ML-r²SCAN predicts that Ca₃MgN₃ in Pc has a F_vib(200 K) of 44.8 meV/atom. ML-r²SCAN predicts that Li₆Ta₂Nb₃Rh₃O₂₀ in Cmcm has a F_vib(200 K) of 64.6 meV/atom. ML-r2SCAN+U gives BaMn(SO₄)₂ in C2/m a F_vib(200 K) of 72.7 meV/atom. ML-r²SCAN gives Ba₂ZnSnSe₄ in I-42m a F_vib(200 K) of -18.8 meV/atom. ML-r2SCAN+rVV10 predicts that C6H6N9Na3S3 in Cm has a F_vib(200 K) of 140.9 meV/atom. ML-r2SCAN+rVV10 gives CsI₂Cl₅ in P2₁ a F_vib(200 K) of -18.9 meV/atom. ML-r²SCAN predicts that BaNi2S4 in P21/m has a F_vib(200 K) of 24.0 meV/atom. ML-r2SCAN+rVV10 gives BeSe in P42/mnm a F_vib(200 K) of 45.1 meV/atom. ML-r2SCAN+U gives ZnAlF₆ in R-3 a F_vib(200 K) of 42.8 meV/atom. ML-r2SCAN+rVV10 gives antimony sulfide iodide in Pnma a F_vib(200 K) of -11.1 meV/atom. ML-r²SCAN gives La₂TaInS₅ in P2 a F_vib(200 K) of 5.5 meV/atom. ML-r²SCAN predicts that copper(II) hexafluorotitanate in Fmm2 has a F_vib(200 K) of 39.5 meV/atom. ML-r2SCAN+rVV10 predicts that Na6WNiAs4 in I222 has a F_vib(200 K) of 1.3 meV/atom. ML-r²SCAN gives Cu₂ZnSiSe₂S₂ in Fmm2 a F_vib(200 K) of 15.7 meV/atom. ML-r²SCAN predicts that Li18Ca6Hf2Nb4O29 in Pmma has a F_vib(200 K) of 61.9 meV/atom. ML-r²SCAN gives HgIrF6 in P-1 a F_vib(200 K) of 26.0 meV/atom. ML-r²SCAN predicts that LiZrO₃ in R3c has a F_vib(200 K) of 55.1 meV/atom. ML-r2SCAN+U gives Zn₂Mn₃O₈ in Pmn2₁ a F_vib(200 K) of 68.3 meV/atom. ML-r²SCAN gives Y₃Ga₃Cu₄Ag₂ in R-3m a F_vib(200 K) of -5.2 meV/atom. ML-r2SCAN+U gives Mn₂(AsO₄)Br in P2₁/m a F_vib(200 K) of 42.4 meV/atom. ML-r²SCAN predicts that MgYO(AsO₄) in Amm2 has a F_vib(200 K) of 63.0 meV/atom. ML-r²SCAN gives La₃NbO₇ in I4₁/a a F_vib(200 K) of 41.1 meV/atom. ML-r2SCAN+U+rVV10 gives KCoS₃F₃ in I4₁/amd a F_vib(200 K) of 24.9 meV/atom. ML-r²SCAN gives As₂Co₂I in P6₃/mmc a F_vib(200 K) of 9.3 meV/atom.